Machine-learning estimates, not calculations

Q: What does ML-estimated DFT-HSE06 give for Mn on La's site next to interstitial Co in hexagonal La2O3 (P-3m1)?
A: The binding energy of the complex (Mn_La⁺ + Coᵢ²⁺ -> (Mn_La–Coᵢ)³⁺, positive if bound) is 0.62 eV.